Neural-network predictions for materials that may not exist (not first-principles results)

compound	symmetry	method	remark	ω_max(Γ) [cm⁻¹]
orthorhombic Zr7Nb2GeO21	#61	ML-r2SCAN meta-GGA	without LO-TO splitting	840
monoclinic MgPt3O6	#15	ML-r2SCAN meta-GGA	without LO-TO splitting	711
monoclinic Sr2Ti3O8	#12	ML-r2SCANh	without LO-TO splitting	700
tetragonal AgAlGe2P4	#121	ML-HSE06+D3	without LO-TO splitting	459
rhombohedral BiMg2ZnPd6	#160	ML-r2SCAN+U	without LO-TO splitting	242
tetragonal Sr4SbH2N	#129	ML-r2SCAN meta-GGA	without LO-TO splitting	1051
chalcopyrite-type silver iron sulfide	-	ML-r2SCAN meta-GGA	without LO-TO splitting	359
cubic Ho3Cu3Si4	#220	ML-r2SCAN meta-GGA	without LO-TO splitting	363
rhombohedral Zn3CsTaSe6	#146	ML-r2SCAN+rVV10	without LO-TO splitting	280
monoclinic Cu7(SiN2)3F8	#12	ML-r2SCANh	without LO-TO splitting	1087
monoclinic C10H16O2	#4	ML-r2SCAN+rVV10	without LO-TO splitting	3209
monoclinic BaZn2CrO5	#4	ML-r2SCAN+U	without LO-TO splitting	784
monoclinic SnZrSe3	#12	ML-r2SCAN+rVV10	without LO-TO splitting	237
orthorhombic Nb2Sb24O41	#16	ML-r2SCAN meta-GGA	without LO-TO splitting	813
C10H10O2	P-1	ML-r2SCAN meta-GGA	without LO-TO splitting	3231
orthorhombic SrNd2Al2O7	#74	ML-r2SCAN meta-GGA	without LO-TO splitting	788